Estimated by a model fitted to DFT

Nb replacing Al adjacent to Ga replacing Al (Nb_Al–Ga_Al) in α-alumina (R-3c) was studied in ML-estimated HSE06 (remark: shallow levels aren't counted), where its charge-state transition level (0/1-) referenced to the VBM equals 6.87 eV.

Si replacing Zr adjacent to Fe replacing Zr (Si_Zr–Fe_Zr) in monoclinic zirconia was studied in ML-HSE06 (remark: shallow levels aren't counted), where its charge-state transition level (3+/2+) referenced to the VBM equals 0.23 eV.

Within estimated HSE06, interstitial F adjacent to interstitial Cu (F_i–Cu_i) in m-hafnium oxide (remark: shallow levels aren't counted) is found to have a charge-state transition level (1+/0) referenced to the VBM of 2.62 eV.

Within ML-estimated HSE06, interstitial F adjacent to Sn replacing Si (F_i–Sn_Si) in 4H-silicon carbide (remark: shallow levels aren't counted) is found to have a charge-state transition level (1+/1-) referenced to the VBM of 0.84 eV.